ML-HSE06 hybrid DFT gives Ce3Si3S8I2Cl2 (P21) an estimated E_gap of 2.70 eV.

ML-r2SCAN+rVV10 gives In₂₀.₄Ga₁₀.₈Si₇.₃O₆₁.₅ glass (remark: a learned potential made the glass) a formation energy per atom (E_form) of -2.09 eV atom⁻¹.